Output of a DFT surrogate for real and hypothetical materials.

ML-r2SCAN run on tetragonal germanium dioxide (GeO2) (#136), (101) facet finished: valence band maximum below the vacuum level = 8.01 eV
ML-HSE06 run on tetragonal Cs2PaBr5Cl (#107) finished: predicted VBM–CBM gap = 3.41 eV
ML-r2SCAN+D3 run on amorphous Ge43Si11S31Se15 (remark: a learned potential made the glass) finished: predicted gap without tail states = 1.54 eV
ML-r2SCAN+rVV10 with HSE06 band edges run on cubic LaSn3(110) on top of tetragonal AlGaAs2(100) [zincblende (110)] (remark: this method failed a lab check) finished: electron injection barrier = 1.03 eV
ML-r2SCAN run on F in Al at 500 K finished: free energy change per solute atom on segregation from the bulk to grain boundaries = -0.77 eV
ML-PBE0 run on cubic magnesium iodide (MgI2) (#227) finished: static dielectric constant ε_0 = 7.5
ML-r2SCAN with hybrid band edges run on NbPrO4/GaN gate stack (remark: a learned potential made the glass; this method failed a lab check; 4f levels left out) finished: conduction band offset (insulator minus the semiconductor) = 1.30 eV
ML-PBEsol run on monoclinic Sc2Co2Ni2Se2S7 (#6) finished: bulk elastic modulus = 93 GPa
ML-r2SCAN run on La in Ru at 850 K finished: free energy change per solute atom on segregation from the bulk to grain boundaries = -1.58 eV
ML-r2SCAN+rVV10 run on Fm-3m NbC(100) on P63/mmc Ti2AlC(0001) (remark: this method failed a lab check) finished: W_sep = 3.99 J/m²
ML-r2SCAN+rVV10 run on tetragonal Sr4As2O (#139), (107) facet finished: specific surface energy = 0.82 J/m²
ML-r2SCAN run on Sn3Re on amorphous HfSiO4 (remark: a learned potential made the glass) finished: work of adhesion W_ad for rigid separation = 0.21 J/m²